# Surrogate-model predictions for real and hypothetical materials

Crystal, Symmetry, Method, Onset of direct absorption at 1 per μm [eV]
ZrBeO2Br, C2/m, ML-r2SCAN+U shifted to the HSE06 gap, 1.70
rhombohedral FrCrSe2, R3m, ML-r2SCAN+rVV10 shifted to the HSE06 gap, 2.08
ZrMo(PO4)2, C2/m, ML-r2SCAN+U shifted to the HSE06 gap, 2.65
triclinic PtGe3S2, P1, ML-r2SCAN shifted to the HSE06 gap, 1.17
orthorhombic KV2SbO8, Pnma, ML-r2SCAN shifted to the HSE06 gap, 4.67
C16H14N4S2, Pc, ML-r2SCAN+rVV10 shifted to the HSE06 gap, 4.03
trigonal CsNiSbF6, P3, ML-r2SCAN+U shifted to the HSE06 gap, 5.63
tetragonal Rb2PaTaO6, P4mm, ML-r2SCAN shifted to the HSE06 gap, 5.35